Within ML-r2SCAN, Ta2N3 (Immm, #71) is found to have a shear modulus of 150 GPa.
Within ML-r²SCAN+rVV10, Bi6H4O4N2·H2O (P-1, #2) is found to have a shear modulus of 13.2 GPa.